Surrogate-model predictions

Formula  Method  Remark  Result
hexagonal Nb<sub>4</sub>AlC<sub>3</sub>(0001) on top of cubic InAs(111)A  surrogate r²SCAN+rVV10  this method failed a lab check: work of separation  work of interfacial separation 3.05 J m⁻²
body-centered tetragonal In(101) on top of rhombohedral BiFeO<sub>3</sub>(11-20)  surrogate r²SCAN+rVV10  this method failed a lab check: work of separation  work of interfacial separation 0.98 J m⁻²
cubic LaPb<sub>3</sub>(110) on top of hexagonal AlN(11-20)  surrogate r²SCAN+rVV10  this method failed a lab check: work of separation  work of interfacial separation 1.01 J m⁻²
K(110) on LiAlO2(100) (γ-LiAlO2 structure)  surrogate r²SCAN+rVV10  this method failed a lab check: a work of adhesion's change between two substrates  work of separation (WoS) 0.31 J m⁻²
β-KBiS<sub>2</sub>(10-14) on top of rhombohedral KLuS<sub>2</sub>(10-14)  surrogate r²SCAN+rVV10  -  work of interfacial separation 0.94 J m⁻²
P63/mmc Zr(10-10) on Pnma Ca2Sn(100)  surrogate r²SCAN+rVV10  this method failed a lab check: work of separation  work of interfacial separation 1.92 J m⁻²
tetragonal PdHg(101) on top of cubic V<sub>3</sub>Sn(110)  surrogate r²SCAN+rVV10  -  work of interfacial separation 3.39 J m⁻²
WC-type ZrTe(11-20) on top of tetragonal Ti<sub>5</sub>Si<sub>4</sub>(100)  surrogate r²SCAN+rVV10  -  work of interfacial separation 2.28 J m⁻²
Pm-3m SmRh(110) on I4/mcm Ta2Ni(211)  surrogate r²SCAN+rVV10  -  work of interfacial separation 3.74 J m⁻²
hexagonal Ti(10-11) on top of trigonal NiTe<sub>2</sub>(0001)  surrogate r²SCAN+rVV10  -  work of interfacial separation 2.72 J m⁻²
Pm-3m TiRu(110) on P4/nmm LaCuOSe(100)  surrogate r²SCAN+rVV10  this method failed a lab check: work of separation  work of interfacial separation 2.19 J m⁻²
hexagonal Hf<sub>2</sub>S(10-12) on top of orthorhombic Nb<sub>5</sub>B<sub>6</sub>(010)  surrogate r²SCAN+rVV10  -  work of interfacial separation 4.53 J m⁻²
R32 Ni3S2(01-12) on Pnma SrRuO3(010)  surrogate r²SCAN+rVV10  -  work of interfacial separation 2.57 J m⁻²
Pm-3m CoAl(110) on R-3m KTbS2(10-14)  surrogate r²SCAN+rVV10  this method failed a lab check: work of separation  work of interfacial separation 1.34 J m⁻²
P63/mmc Cd(0001) on P6322 BaAl2O4(0001)  surrogate r²SCAN+rVV10  this method failed a lab check: work of separation  work of interfacial separation 0.67 J m⁻²
Ni(001)/brookite-type TiO<sub>2</sub>(001) interface  surrogate r²SCAN+rVV10  this method failed a lab check: a work of adhesion's change between two substrates  work of separation (WoS) 1.84 J m⁻²
fcc Au(111) on top of tetragonal RbAgO(101)  surrogate r²SCAN+rVV10  this method failed a lab check: work of separation  work of interfacial separation 0.57 J m⁻²
FeB-type ZrGe(001) on top of α-Al(110)  surrogate r²SCAN+rVV10  -  work of interfacial separation 1.91 J m⁻²
P4/mmm FePd(001) on R-3c InF3(10-14)  surrogate r²SCAN+rVV10  this method failed a lab check: work of separation  work of interfacial separation 2.44 J m⁻²
monoclinic TaON(100) on top of cubic K<sub>2</sub>SnCl<sub>6</sub>(100)  surrogate r²SCAN+rVV10  -  work of interfacial separation 0.46 J m⁻²
Pm-3m MgAu(100) on Pbcn Mo2C(010)  surrogate r²SCAN+rVV10  -  work of interfacial separation 2.93 J m⁻²
cubic SrSe(100) on top of orthorhombic MgB<sub>4</sub>(101)  surrogate r²SCAN+rVV10  -  work of interfacial separation 1.08 J m⁻²
tetragonal Ta<sub>2</sub>Si(112) on top of NaTl-type LiGa(111)  surrogate r²SCAN+rVV10  -  work of interfacial separation 2.2 J m⁻²
Hf(0001)/MoN(10−10) interface  surrogate r²SCAN+rVV10  this method has passed no lab check, and failed one on pairs that react  work of separation (WoS) 4.33 J m⁻²
monoclinic CoGe(110) on top of delafossite PtCoO<sub>2</sub>(01-12)  surrogate r²SCAN+rVV10  -  work of interfacial separation 2.47 J m⁻²
cubic PbSe(110) on top of orthorhombic Sc<sub>2</sub>S<sub>3</sub>(001)  surrogate r²SCAN+rVV10  -  work of interfacial separation 0.7 J m⁻²
orthorhombic CaBr<sub>2</sub>(010) on top of monoclinic HfO<sub>2</sub>(11-1)  surrogate r²SCAN+rVV10  -  work of interfacial separation 0.73 J m⁻²
α-Pt<sub>2</sub>Si(112) on top of fcc Pd(100)  surrogate r²SCAN+rVV10  -  work of interfacial separation 3.66 J m⁻²
tetragonal FePd(101) on top of bcc Nb(100)  surrogate r²SCAN+rVV10  -  work of interfacial separation 3.72 J m⁻²
tetragonal TaP(101) on top of hexagonal TiSe(10-10)  surrogate r²SCAN+rVV10  -  work of interfacial separation 1.77 J m⁻²
orthorhombic Pd<sub>2</sub>B(101) on top of hexagonal Ru(10-10)  surrogate r²SCAN+rVV10  -  work of interfacial separation 4.2 J m⁻²
P42/mnm RuO2(100) on Fm-3m ThN(100)  surrogate r²SCAN+rVV10  -  work of interfacial separation 4.04 J m⁻²